Machine-learning estimates, not calculations

We ran ML-HSE06 on a nearest-neighbor pair of Ti replacing a Si atom and N on the Si site in 4H-SiC and found that its energy released by the reaction N_Si(-1) + Ti_Si(0) → N_Si–Ti_Si(-1) is 0.68 eV.